ML estimates for materials that may not exist:

crystal  symmetry  functional  refractive-index anisotropy at 589 nm
FLuO  R3̄m, #166  ML-r2SCAN shifted to the HSE06 gap  0.0233